rhombohedral B₆As(0001)/trirutile Bi₂MgO₆(110) heterostructure by ML-r2SCAN+rVV10 with HSE06 band edges => ΔEv (B₆As relative to Bi₂MgO₆) 0.55 eV
orthorhombic ScAlN₂(100) [wurtzite (11-20)]/hexagonal CdS(11-20) heterostructure by ML-r2SCAN+rVV10 with HSE06 band edges => ΔEv (ScAlN₂ relative to CdS) 0.17 eV